Surrogate-model predictions

HfSiO$_4$ (space group I4$_1$/amd, tetragonal), Be–Y defect pair (BeHf–YHf)
functional: estimated HSE06
binding energy (Be$_\text{Hf}^{0}$ + Y$_\text{Hf}^{-1}$ ⇌ (Be$_\text{Hf}$-Y$_\text{Hf}$)$^{-1}$, energy cost of separating the pair): 0.6 eV

ZnGaInO$_4$ (space group P2/m, monoclinic), Li–Y defect pair (LiZn–YGa), ordered alloy
functional: ML-estimated HSE06
remark: shallow levels aren't counted
E(0/+1) - E$_{VBM}$: 0.31 eV

monoclinic ZrO2 (space group P21/c), Mg on Zr's site next to interstitial Na
functional: estimated HSE06
binding energy (Mg$_\text{Zr}^{-2}$ + Na$_\text{i}^{+1}$ ⇌ (Mg$_\text{Zr}$-Na$_\text{i}$)$^{-1}$, energy cost of separating the pair): 1.07 eV

baddeleyite-type HfO$_2$, Lu–Mo defect pair (LuHf–MoHf)
functional: surrogate HSE06
binding energy (neutral pair from neutral constituents, energy cost of separating the pair): 3.05 eV

zinc blende InP (space group F-43m, cubic), W–C defect pair (W$_\text{In}$–C$_\text{i}$)
functional: ML-HSE06
binding energy (Fermi energy at the valence band edge, energy cost of separating the pair): -0.42 eV

ordered Hf$_{0.5}$Zr$_{0.5}$O$_2$ (space group Pc, monoclinic), Ba–Ti defect pair (BaHf–TiHf), ordered alloy
functional: ML-predicted HSE06
binding energy (Ba$_\text{Hf}^{+1}$ + Ti$_\text{Hf}^{0}$ ⇌ (Ba$_\text{Hf}$-Ti$_\text{Hf}$)$^{+1}$, energy cost of separating the pair): 0.79 eV

tetragonal rutile SnO$_2$, Al–Hf defect pair (AlSn–HfSn)
functional: estimated HSE06
binding energy (Al$_\text{Sn}^{-1}$ + Hf$_\text{Sn}^{0}$ ⇌ (Al$_\text{Sn}$-Hf$_\text{Sn}$)$^{-1}$, energy cost of separating the pair): 0.07 eV

diamond cubic Si (space group Fd-3m), P on Si's site next to interstitial Cr
functional: ML-HSE06
binding energy (P$_\text{Si}^{+1}$ + Cr$_\text{i}^{0}$ + e⁻ ⇌ (P$_\text{Si}$-Cr$_\text{i}$)$^{0}$, energy cost of separating the pair): 0.16 eV

bixbyite Y$_2$O$_3$, Be–Zr defect pair (BeY–ZrY)
functional: estimated HSE06
binding energy (Be$_\text{Y}^{-1}$ + Zr$_\text{Y}^{0}$ ⇌ (Be$_\text{Y}$-Zr$_\text{Y}$)$^{-1}$, energy cost of separating the pair): 0.42 eV

MgO (space group Fm-3m), Te on O's site next to interstitial C
functional: ML-estimated HSE06
binding energy (Te$_\text{O}^{0}$ + C$_\text{i}^{-1}$ ⇌ (Te$_\text{O}$-C$_\text{i}$)$^{-1}$, energy cost of separating the pair): 0.57 eV

2H-WSe$_2$, Cu–Ni defect pair (Cu$_\text{i}$–Ni$_\text{i}$)
functional: ML-estimated HSE06
remark: shallow levels aren't counted
E$_{CBM}$ - E(+1/+2): 1.09 eV

SrTiO3 (space group I4/mcm), Nb migration by the interstitial mechanism, tetragonal, charge +3
functional: ML-estimated HSE06
migration barrier: 1.97 eV

α-Al2O3 (space group R-3c), Sr on Al's site next to interstitial K
functional: surrogate HSE06
remark: shallow levels aren't counted
E(0/+1) - E$_{VBM}$: 0.91 eV

alpha-GaN, Li–Re defect pair (LiGa–ReGa)
functional: surrogate HSE06
binding energy (Fermi energy at the conduction band edge, energy cost of separating the pair): 0.44 eV

Sc2O3 (space group Ia-3), Br migration by the interstitial mechanism, bixbyite, charge +1
functional: estimated r²SCAN
migration barrier: 1.54 eV

WS2 (space group P63/mmc), Ga migration by the interstitial mechanism, bulk 2H, charge +3
functional: ML-estimated r²SCAN
migration barrier: 1.3 eV

zinc blende GaSb, Ca–vacancy defect pair (CaGa–VGa)
functional: ML-predicted HSE06
binding energy (Ca$_\text{Ga}^{-1}$ + V$_\text{Ga}^{-1}$ + h⁺ ⇌ (Ca$_\text{Ga}$-V$_\text{Ga}$)$^{-1}$, energy cost of separating the pair): 0.44 eV

low quartz (SiO$_2$), Be–Hf defect pair (BeSi–HfSi)
functional: ML-HSE06
binding energy (Be$_\text{Si}^{-2}$ + Hf$_\text{Si}^{0}$ ⇌ (Be$_\text{Si}$-Hf$_\text{Si}$)$^{-2}$, energy cost of separating the pair): 0.26 eV

cubic BN, Nb–Ni defect pair (Nb$_\text{B}$–Ni$_\text{i}$)
functional: ML-predicted HSE06
remark: shallow levels aren't counted
E(-2/-1) - E$_{VBM}$: 5.38 eV

4H-SiC, Be–Zr defect pair (BeSi–ZrSi)
functional: estimated HSE06
binding energy (Fermi energy at the valence band edge, energy cost of separating the pair): 0.41 eV

zinc blende ZnS (space group F-43m, cubic), Ti–N defect pair (Ti$_\text{Zn}$–N$_\text{i}$)
functional: ML-HSE06
remark: shallow levels aren't counted
E(0/+1) - E$_{VBM}$: 1.77 eV

β-Si$_3$N$_4$, La–O defect pair (La$_\text{Si}$–O$_\text{i}$)
functional: surrogate HSE06
remark: shallow levels aren't counted
E(-1/0) - E$_{VBM}$: 1.39 eV

wurtzite ZnO (space group P63mc), La on Zn's site next to interstitial Be
functional: ML-predicted HSE06
binding energy (Fermi energy at the conduction band edge, energy cost of separating the pair): -0.4 eV

C (space group Fd-3m, cubic), Cd–vacancy defect pair (CdC–VC)
functional: surrogate HSE06
binding energy (Cd$_\text{C}^{-1}$ + V$_\text{C}^{-1}$ ⇌ (Cd$_\text{C}$-V$_\text{C}$)$^{-2}$, energy cost of separating the pair): 8.39 eV